compound  symmetry  method  zero point energy [meV/atom]
TlRa2(OH)7  C2/c  ML-DFT-r2SCAN  153